Estimates from a network trained on simulations for known or invented materials.

Crystal  Symmetry  Theory  Estimated E_gap [eV]
Lu2Pd7  R-3m  ML-DFT-r2SCAN  0.00